Rough figures, taken from calculations and perturbed at random.

Based on approximate DFT (r2SCAN), the migration barrier in the (0 0 1) plane for Na migration by the interstitial mechanism in SnO (P4/nmm, tetragonal, charge +1) is estimated at about 0.7 eV.
The approximate r2SCAN with HSE06 band edges hole barrier height for the PdSn–AlGaAs2(001) interface (remark: this method failed its lab check) is about 0.31 eV.
Estimated CBO (GaAs − In0.3125Al0.6875P) for In0.3125Al0.6875P/GaAs on GaAs(110) (approximate HSE06 + SOC): about -0.16 eV.
For a Σ11(113) grain boundary in Ir with S for its tight atom, in a 3-fold cell, the segregation energy per point defect expected from approximate LDA (Quantum ESPRESSO, on a learned potential's structure) is about 0.07 eV.
With the approximate hybrid DFT (HSE06) functional, the E_bind for EF = Ev + Eg/2 (positive means attraction) for a C monovacancy next to S incorporated on the C sublattice (V_C–S_C) in 4H-carborundum works out to about 0.70 eV.
The table lists the approximate hybrid DFT (HSE06) transition level (3+/+) above Ev for a vacancy of O next to interstitial H in α-quartz SiO2 (P3221) (remark: v_O–H_i(+3) is lower with its parts further apart; v_O–H_i(+3) may not be converged) as 1.0 eV.
For H as an interstitial at the interface of In0.25Ga0.75N on GaN(0001) (2.85×10¹⁴ per cm²), we find the approximate DFT (r2SCAN) interfacial segregation energy relative to bulk GaN to be about -0.5 eV.
The entry for ZnSe/ZnSe0.75Te0.25 on GaAs(001) records the approximate HSE06 + SOC VBO (ZnSe − ZnSe0.75Te0.25) as about -0.2 eV.
At the approximate r2SCAN+rVV10 level, the W_sep for the DyCl3(010) [Cmcm]/PbS(111) [Fm-3m] interface is 0.3 J/m2.
Our approximate HSE06 + SOC estimate of the CBO (In0.25Ga0.75As0.375P0.625 − In0.5625Al0.4375P) for the In0.5625Al0.4375P–In0.25Ga0.75As0.375P0.625 heterointerface, strained to GaAs (001) is about -0.36 eV.
We report the approximate hybrid DFT (HSE06) E_bind for neutral defects (positive means attraction) for a S monovacancy next to a S monovacancy (V_S–V_S) in 2H-tungsten(IV) sulfide (No. 194) as 0.4 eV.
Going by approximate PBE0, the E_bind for (Sb_Sn–V_Sn)^• formed from Sb_Sn^• + V_Sn^× (positive means attraction) for a Sn monovacancy next to Sb incorporated on the Sn sublattice (V_Sn–Sb_Sn) in tetragonal rutile tin(IV) oxide (remark: Sb_Sn–v_Sn(+1) can rearrange into a lower defect; the host may rearrange around Sb_Sn–v_Sn(+1); Sb_Sn–v_Sn can rearrange into a lower defect; v_Sn(0) can rearrange into a lower defect; the host may rearrange around v_Sn(0); v_Sn can rearrange into a lower defect) should be 0.52 eV.
For reference, the approximate hybrid DFT (HSE06) acceptor level (0/−) above Ev for Au on Si's site next to S on Si's site in diamond cubic Si (Fd-3m) is about 0.71 eV.
Note on the 2D heterostructure PtSeTe/PtSTe (remark: this method failed a lab check: barrier for holes): VBO (PtSTe − PtSeTe) with approximate r2SCAN+rVV10 with HSE06 band edges is 0.01 eV.
Note on Ge incorporated on the Al sublattice next to Ge incorporated on the Al sublattice (Ge_Al–Ge_Al) in wurtzite aluminium nitride (remark: the host may rearrange around Ge_Al–Ge_Al(-2)): metastable double acceptor level (−/2−) below Ec with approximate hybrid DFT (HSE06) is 1.16 eV.
With exchange and correlation described by approximate DFT (r2SCAN), the interfacial segregation energy relative to bulk Si0.75Ge0.25 for an interstitial chlorine impurity at the film-substrate interface of Si0.75Ge0.25 on Si(110) (0.6×10¹⁴ per cm²) (remark: the alloy is an ordered stand-in) is about 0.01 eV.
For Sr-doped Au at 600 K, the Gibbs energy of GB segregation expected from approximate DFT (r2SCAN) is about -0.84 eV.
